Output of a DFT surrogate for materials that may not exist

When the Ga0.75Al0.25As/Mg0.1875Zn0.8125Se heterojunction grown on GaAs(001) is calculated with ML-HSE06+SOC (remark: this method failed a lab check), the valence band lineup (Al0.25Ga0.75As measured from Zn0.8125Mg0.1875Se) is 0.96 eV.
When Mo4Mn4Fe9Os3Ge4 in R3 is calculated with ML-r2SCAN+rVV10, the formation energy from the elements is 0.02 eV atom⁻¹.
We ran ML-r2SCAN on Gd8Lu7RhO24 in P-1 and found that its formation energy from the elements is -3.58 eV atom⁻¹.
When melt-quenched amorphous Te-Si-Na (32 at.% Si and 23 at.% Na, balance Te) is calculated with ML-r2SCAN+rVV10 (remark: a learned potential made the glass), the formation energy is -0.25 eV atom⁻¹.